Estimates, from a fitted model

For each compound: ML-estimated fundamental gap [eV]; ML-estimated shear modulus [GPa]; ML-estimated thermal conductivity k [W/m·K]
Cr3Sb3Te9C2S4: 0.55, 15.2, 0.87
LiP0.9I0.1F6: 7.79, 15.9, 1.87
BaSrGeSe4: 2.46, 15.9, 0.81
MgCuSe2: 1.16, 16.8, 6.5
RbTiBi0.05As0.95O5: 3.08, 42.7, 1.99
Hg0.9Cd0.1IF: 2.59, 9.1, 0.455
NaSi2As2: 1.57, 22.2, 5.1
Li2PtS2.2O0.8: 1.52, 28.2, 2.98
Dy4Si(SO)4: 2.91, 53, 1.98
Bi4Cl3F5Mo2O8: 3.12, 27.7, 0.94
RbNdHgS3: 2.96, 18.4, 0.84
Ag3NbSe6Zn2: 1.60, 15.8, 0.398
NiNb2S4Se2: 0.53, 26.6, 4.90
BaFe2P2H4O10: 3.20, 33.7, 1.94
BrPrS: 3.11, 21.0, 1.00
Cu1.92Zn0.98Ge0.18Si0.85Se3.96S0.04: 1.95, 28.9, 1.78